Surrogate-model predictions (not first-principles results).

[ML-r2SCAN] In2GaAlP4 in I-42m, #121, calculated at 300 K: lattice thermal conductivity of a polycrystal with 100 nm grains = 10.1 W m-1 K-1